formula	functional	remark	n-type barrier height [eV]
Nb5B6(010)/cubic C(111) stack, fit 2	ML-r2SCAN+rVV10 with HSE06 band edges	this method failed a lab check	4.26
LaPt2(110)/HfSiO4(110) stack, fit 2	ML-r2SCAN+rVV10 with HSE06 band edges	this method failed a lab check	2.44
ScPt(110)/GaAsO4(01-12) stack	ML-r2SCAN+rVV10 with HSE06 band edges	this method failed a lab check	0.59
PdHg(110)/BiScO3(010) stack	ML-r2SCAN+rVV10 with HSE06 band edges	this method failed a lab check	1.02